Estimates, from a fitted model

For each compound: ML-estimated bandgap [eV]; ML-estimated heat conductivity [W/mK]
Sc2NbIrS6 | 0.84, 2.6
Ba3K2SiPb2O10 | 2.36, 1.2
Pb₀.₉₉Co₀.₀₁WO₄ | 4.01, 1.6
YbFeP2O8 | 2.62, 3.8
WSc₃Se₆Cl₃ | 1.37, 1.9
BaIn₀.₁Ga₃.₉Se₇ | 2.71, 0.60
Y₀.₉₂Bi₀.₀₈TaS₄ | 1.55, 1.5
ordered GaS₁.₅Te₀.₅Tl | 2.04, 0.62